Machine-learning estimates, not calculations

[surrogate r2SCAN+rVV10] Cmc21 WP2(010) on Pmmn TaNi3(010): work of separation = 3.91 J/m²
[surrogate r2SCAN+rVV10] cubic Rh2P (111)/hexagonal NiSb (10-10): work of separation = 1.76 J/m²